Surrogate-model predictions

Formula & Space group & Theory & Maximum Drude plasma frequency [eV] \\
\hline
La₄NiSn₁₉Pd₂ & R3m, rhombohedral & ML-r2SCAN meta-GGA & 2.9 \\
Ba₈MgZn₂ & C2/m, monoclinic & ML-r2SCAN meta-GGA & 1.6 \\
La₁₈Y₂₇Sc₁₀In₅ & P4/mmm, tetragonal & ML-r2SCAN meta-GGA & 2.3 \\
TbTa₄Ir₅ & C2/m, monoclinic & ML-r2SCAN meta-GGA & 4.3 \\